Estimated by a model fitted to DFT

## o-hafnia [Pca2₁, no. 29], O-site Br paired with Hf-site Lu
ML-estimated HSE06 results
binding energy (positive if they attract) (between neutral defects): 5.2 eV